MAX-phase Ti₂AlN (0001) on orthorhombic CsS (011) / ML-r²SCAN+rVV10 / d_min (film–substrate): 2.5 Å